Surrogate-model predictions

Crystal & Symmetry & System & Theory & Remark & Result \\
\hline
monoclinic HfO2 & P21/c & nearest-neighbor pair of Br replacing an O atom and Br replacing an O atom & ML-HSE06 & - & binding energy, neutral complex from neutral partners 0.97 eV \\
3C-SiC & F-43m & single N interstitial with one Al atom in place of a host Si atom as its nearest neighbour & ML-HSE06 & shallow levels aren't counted & thermodynamic charge transition level (+1/0) from the valence band 0.57 eV \\